{"compound": "LaInO3/AgTaO3 on AgTaO3(001)", "method": "an ML model of a dielectric-dependent hybrid + SOC", "remark": "this method failed a lab check", "valence band offset (LaInO3 relative to AgTaO3) [eV]": -0.36}
{"compound": "β-Ga2O3/β-Ga0.5Al1.5O3 heterostructure, coherently strained to (001)-oriented β-In0.25Ga1.75O3", "method": "an ML model of a dielectric-dependent hybrid + SOC", "remark": "this method failed a lab check", "valence band offset (β-Ga2O3 relative to β-Al1.5Ga0.5O3) [eV]": 0.28}
{"compound": "Bi0.5La0.5ScO3/SrSn0.25Hf0.75O3 heterostructure, coherently strained to (001)-oriented Ba0.5Pb0.5Zr0.5Ge0.5O3", "method": "an ML model of a dielectric-dependent hybrid + SOC", "remark": "this method failed a lab check", "valence band offset (La0.5Bi0.5ScO3 relative to SrHf0.75Sn0.25O3) [eV]": 1.28}
{"compound": "strontium hafnate/BiY0.5Al0.5O3 heterostructure, coherently strained to (001)-oriented KTaO3", "method": "an ML model of a dielectric-dependent hybrid + SOC", "remark": "this method failed a lab check", "valence band offset (SrHfO3 relative to BiAl0.5Y0.5O3) [eV]": -0.97}
{"compound": "La0.5Bi0.5InO3/Ba0.5Sr0.5HfO3 on SrHf0.75Ti0.25O3(001)", "method": "an ML model of a dielectric-dependent hybrid + SOC", "remark": "this method failed a lab check", "valence band offset (La0.5Bi0.5InO3 relative to Ba0.5Sr0.5HfO3) [eV]": 1.16}
{"compound": "lead titanate/lanthanum gallate heterostructure, coherently strained to (001)-oriented NdScO3", "method": "an ML model of a dielectric-dependent hybrid + SOC", "remark": "this method failed a lab check", "valence band offset (PbTiO3 relative to LaGaO3) [eV]": 1.15}
{"compound": "strontium germanate/Ag0.5K0.5NbO3 heterostructure, coherently strained to (001)-oriented BiScO3", "method": "an ML model of a dielectric-dependent hybrid + SOC", "remark": "this method failed a lab check", "valence band offset (SrGeO3 relative to K0.5Ag0.5NbO3) [eV]": -0.10}
{"compound": "PbTiO3/Sr0.5Pb0.5TiO3 on CaTiO3(001)", "method": "an ML model of a dielectric-dependent hybrid + SOC", "remark": "this method failed a lab check", "valence band offset (PbTiO3 relative to Sr0.5Pb0.5TiO3) [eV]": -0.02}
{"compound": "KSb0.5Ta0.5O3/Ag0.5K0.5NbO3 heterostructure, coherently strained to (001)-oriented SrTiO3", "method": "an ML model of a dielectric-dependent hybrid + SOC", "remark": "this method failed a lab check", "valence band offset (KTa0.5Sb0.5O3 relative to K0.5Ag0.5NbO3) [eV]": -1.12}
{"compound": "Ca0.5Ba0.5HfO3/Na0.5K0.5NbO3 heterostructure, coherently strained to (001)-oriented Ba0.5Sr0.5HfO3", "method": "an ML model of a dielectric-dependent hybrid + SOC", "remark": "this method failed a lab check", "valence band offset (Ba0.5Ca0.5HfO3 relative to K0.5Na0.5NbO3) [eV]": -0.74}
{"compound": "β-AlGaO3/β-Ga0.5Al1.5O3 heterostructure, coherently strained to (−201)-oriented β-Al0.5In0.5GaO3", "method": "an ML model of a dielectric-dependent hybrid + SOC", "remark": "this method failed a lab check", "valence band offset (β-AlGaO3 relative to β-Al1.5Ga0.5O3) [eV]": 0.19}
{"compound": "PbTiO3/PbSnO3 on PbHf0.5Ge0.5O3(001)", "method": "an ML model of a dielectric-dependent hybrid + SOC", "remark": "this method failed a lab check", "valence band offset (PbTiO3 relative to PbSnO3) [eV]": 0.55}
{"compound": "BiGaO3/potassium tantalate heterostructure, coherently strained to (001)-oriented K0.5Ag0.5NbO3", "method": "an ML model of a dielectric-dependent hybrid + SOC", "remark": "this method failed a lab check", "valence band offset (BiGaO3 relative to KTaO3) [eV]": 0.90}
{"compound": "β-AlGaO3/β-Ga2O3 heterostructure, coherently strained to (−201)-oriented β-Al1.5Ga0.5O3", "method": "an ML model of a dielectric-dependent hybrid + SOC", "remark": "this method failed a lab check", "valence band offset (β-AlGaO3 relative to β-Ga2O3) [eV]": -0.22}
{"compound": "lanthanum indate/lanthanum aluminate heterostructure, coherently strained to (001)-oriented PrScO3", "method": "an ML model of a dielectric-dependent hybrid + SOC", "remark": "this method failed a lab check", "valence band offset (LaInO3 relative to LaAlO3) [eV]": 0.05}
{"compound": "β-Y2O3/β-Ga1.25Al0.75O3 heterostructure, coherently strained to (001)-oriented β-Al0.5Ga1.5O3", "method": "an ML model of a dielectric-dependent hybrid + SOC", "remark": "this method failed a lab check", "valence band offset (β-Y2O3 relative to β-Al0.75Ga1.25O3) [eV]": 0.09}
{"compound": "β-Al0.75Ga1.25O3/β-Al0.75In0.25GaO3 on β-Al0.75Ga1.25O3(−201)", "method": "an ML model of a dielectric-dependent hybrid + SOC", "remark": "this method failed a lab check", "valence band offset (β-Al0.75Ga1.25O3 relative to β-Al0.75In0.25GaO3) [eV]": -0.23}
{"compound": "SrTi0.25Hf0.75O3/La0.5Bi0.5In0.5Y0.5O3 heterostructure, coherently strained to (001)-oriented La0.5Bi0.5In0.5Y0.5O3", "method": "an ML model of a dielectric-dependent hybrid + SOC", "remark": "this method failed a lab check", "valence band offset (SrHf0.75Ti0.25O3 relative to La0.5Bi0.5In0.5Y0.5O3) [eV]": -0.77}
{"compound": "β-Ga1.25Al0.75O3/β-Al1.25In0.25Ga0.5O3 heterostructure, coherently strained to (001)-oriented β-Al1.25Ga0.75O3", "method": "an ML model of a dielectric-dependent hybrid + SOC", "remark": "this method failed a lab check", "valence band offset (β-Al0.75Ga1.25O3 relative to β-Al1.25In0.25Ga0.5O3) [eV]": 0.09}
{"compound": "β-Ga1.25Al0.75O3/β-Ga0.5Al1.5O3 heterostructure, coherently strained to (−201)-oriented β-Al1.25Ga0.75O3", "method": "an ML model of a dielectric-dependent hybrid + SOC", "remark": "this method failed a lab check", "valence band offset (β-Al0.75Ga1.25O3 relative to β-Al1.5Ga0.5O3) [eV]": 0.27}
{"compound": "β-In0.25Ga1.75O3/β-AlGaO3 on β-Al0.75Ga1.25O3(010)", "method": "an ML model of a dielectric-dependent hybrid + SOC", "remark": "this method failed a lab check", "valence band offset (β-In0.25Ga1.75O3 relative to β-AlGaO3) [eV]": 0.01}
{"compound": "β-Al1.5In0.25Ga0.25O3/β-Al0.5In0.25Ga1.25O3 heterostructure, coherently strained to (−201)-oriented β-Ga2O3", "method": "an ML model of a dielectric-dependent hybrid + SOC", "remark": "this method failed a lab check", "valence band offset (β-Al1.5In0.25Ga0.25O3 relative to β-Al0.5In0.25Ga1.25O3) [eV]": -0.34}
{"compound": "β-Al1.25In0.25Ga0.5O3/β-Al1.5In0.25Ga0.25O3 heterostructure, coherently strained to (010)-oriented β-Al1.25Ga0.75O3", "method": "an ML model of a dielectric-dependent hybrid + SOC", "remark": "this method failed a lab check", "valence band offset (β-Al1.25In0.25Ga0.5O3 relative to β-Al1.5In0.25Ga0.25O3) [eV]": 0.07}
{"compound": "β-Ga0.5Al1.5O3/β-Ga2O3 heterostructure, coherently strained to (001)-oriented β-Al0.5In0.5GaO3", "method": "an ML model of a dielectric-dependent hybrid + SOC", "remark": "this method failed a lab check", "valence band offset (β-Al1.5Ga0.5O3 relative to β-Ga2O3) [eV]": -0.26}